Estimated by a model fitted to DFT

Within ML-hybrid DFT (HSE06), Cr hopping between interstitial positions in tetragonal ZrO2 [P4_2/nmc] (tetragonal, q = +3) is found to have a migration barrier of 2.4 eV. P hopping between interstitial positions in tetragonal TiO2 [P4_2/mnm] (rutile, q = -1) was studied in ML-predicted hybrid DFT (HSE06), where its migration barrier equals 1.11 eV. An Y dopant on a Hf site paired with a Co interstitial defect in ferroelectric orthorhombic HfO2 was studied in ML-predicted hybrid DFT (HSE06) (remark: shallow levels aren't counted), where its charge-state transition level (2+/+) referenced to the VBM equals 1.73 eV. A Cu interstitial defect paired with a vanadium interstitial defect in diamond cubic Si [Fd-3m] was studied in ML-predicted hybrid DFT (HSE06), where its complex binding energy (positive means attraction) for (Cu_i–vanadium_i)^0 from Cu_i^0 + vanadium_i^0 equals 0.93 eV. Within estimated hybrid DFT (HSE06), a Ga interstitial paired with a Ni interstitial defect in wurtzite GaN is found to have a complex binding energy (positive means attraction) for (Ga_i–Ni_i)^+ from Ga_i^+ + Ni_i^0 of 0.67 eV. Cl on Si's site next to interstitial N in 4H-SiC [P63mc] was studied in ML-estimated hybrid DFT (HSE06) (remark: shallow levels aren't counted), where its charge-state transition level (-/2-) referenced to the VBM equals 3.04 eV. Within ML-predicted hybrid DFT (HSE06), La on Si's site next to interstitial Mn in β-Si3N4 [P63/m] (remark: shallow levels aren't counted) is found to have a charge-state transition level (-/2-) referenced to the VBM of 5.45 eV. Within ML-estimated hybrid DFT (HSE06), a substitutional P impurity paired with a Li interstitial defect in diamond (C) (remark: shallow levels aren't counted) is found to have a charge-state transition level (2+/0) under the CBM of 2.45 eV. Within estimated hybrid DFT (HSE06), an As dopant on a N site paired with a P dopant on a N site in 2H-AlN is found to have a complex binding energy (positive means attraction) for (As_N–P_N)^2+ from As_N^+ + P_N^+ of 1.21 eV. Mn hopping between interstitial positions in cubic ZnTe [F-43m] (zinc-blende, q = +3) was studied in ML-predicted DFT (r2SCAN), where its migration barrier equals 0.8 eV. A K dopant on a Si site paired with a F interstitial defect in zinc-blende SiGe (ordered alloy) was studied in ML-predicted hybrid DFT (HSE06) (remark: shallow levels aren't counted), where its charge-state transition level (+/0) under the CBM equals 0.87 eV. Within ML-estimated hybrid DFT (HSE06), P on S's site next to Sb on Mo's site in 2H-MoS2 [P63/mmc] is found to have a complex binding energy (positive means attraction) for (P_S–Sb_Mo)^0 from P_S^- + Sb_Mo^- + 2 h⁺ of 0.15 eV. Within surrogate hybrid DFT (HSE06), a Mg dopant on an Al site paired with a Se dopant on an O site in theta-Al2O3 [C2/m] is found to have a complex binding energy (positive means attraction) for (Mg_Al–Se_O)^2+ from Mg_Al^0 + Se_O^2+ of 2 eV. An Al dopant on a Ga site paired with a Li dopant on an In site in monoclinic InGaZnO4 [P2/m] (ordered alloy) was studied in estimated hybrid DFT (HSE06), where its complex binding energy (positive means attraction) for (Al_Ga–Li_In)^0 from Al_Ga^0 + Li_In^0 equals 0.04 eV. A Lu dopant on a Hf site paired with a Ni interstitial defect in zircon-type HfSiO4 was studied in ML-predicted hybrid DFT (HSE06), where its complex binding energy (positive means attraction) for Fermi energy at the valence band edge equals 1.23 eV. A P dopant on an O site paired with a Zn dopant on a Ga site in beta-Ga2O3 [C2/m] was studied in ML-estimated hybrid DFT (HSE06) (remark: shallow levels aren't counted), where its charge-state transition level (2+/0) referenced to the VBM equals 2.36 eV. Within ML-predicted DFT (r2SCAN), Ag-vacancy-assisted migration of Ag-site Pt in cubic Ag [Fm-3m] (fcc) is found to have a migration barrier of 0.87 eV. Within ML-predicted hybrid DFT (HSE06), a S dopant on an O site paired with a Ta dopant on a Hf site in monoclinic HfZrO4 [Pc] (ordered alloy) (remark: shallow levels aren't counted) is found to have a charge-state transition level (0/-) referenced to the VBM of 4.74 eV. Within ML-hybrid DFT (HSE06), an As dopant on an O site paired with a Ge dopant on a Si site in low quartz (SiO2) (remark: shallow levels aren't counted) is found to have a charge-state transition level (3+/2+) referenced to the VBM of 0.69 eV. Within ML-predicted hybrid DFT (HSE06), Sb on Ge's site next to interstitial Li in diamond-cubic Ge [Fd-3m] (remark: shallow levels aren't counted) is found to have a charge-state transition level (2+/0) referenced to the VBM of 0.64 eV.